Estimated by a model fitted to DFT

Zr3Te(110) with a HfRu(110) overlayer by ML-predicted r²SCAN+rVV10 -> work per unit area to separate the interface into two free surfaces 3.8 J/m2
Aem2 Ta3S2(010) on P4/nmm ZrSiSe(001) by ML-predicted r²SCAN+rVV10 -> work per unit area to separate the interface into two free surfaces 0.29 J/m2
trigonal La2O3(0001) with an Ac2O3(0001) overlayer by ML-predicted r²SCAN+rVV10 -> work per unit area to separate the interface into two free surfaces 1.88 J/m2
P4/mcc NbTe4(111) on Fm-3m ZrN(100) by ML-predicted r²SCAN+rVV10 -> work per unit area to separate the interface into two free surfaces 1.25 J/m2
Pm-3m SrHg(100) on I41/amd In2S3(001) by ML-predicted r²SCAN+rVV10 (remark: this method failed a lab check: work of separation) -> work per unit area to separate the interface into two free surfaces 2.24 J/m2
MgSe(100) with a WP2(111) overlayer by ML-predicted r²SCAN+rVV10 (remark: this method failed a lab check: work of separation) -> work per unit area to separate the interface into two free surfaces 0.63 J/m2
Cu2GeTe3(010) with a TiN(100) overlayer by ML-predicted r²SCAN+rVV10 -> work per unit area to separate the interface into two free surfaces 0.7 J/m2
WO2(100) (tugarinovite type)/Ni(001) interface by ML-predicted r²SCAN+rVV10 (remark: this method has passed no lab check, and failed one on pairs that react) -> reversible work per unit area to separate the interface into two free surfaces 2.59 J/m2
P63/mmc Co(10-11) on R-3m NaHoS2(0001) by ML-predicted r²SCAN+rVV10 (remark: this method failed a lab check: work of separation) -> work per unit area to separate the interface into two free surfaces 0.44 J/m2
TiSi2(001) (C49 structure)/Ce(111) interface by ML-predicted r²SCAN+rVV10 (remark: this method has passed no lab check, and failed one on pairs that react) -> reversible work per unit area to separate the interface into two free surfaces 2.73 J/m2
P63/mmc WB2(0001) on P63/mmc Be(0001) by ML-predicted r²SCAN+rVV10 -> work per unit area to separate the interface into two free surfaces 4.89 J/m2
NiS(11-20) with a NdCd(100) overlayer by ML-predicted r²SCAN+rVV10 -> work per unit area to separate the interface into two free surfaces 3.89 J/m2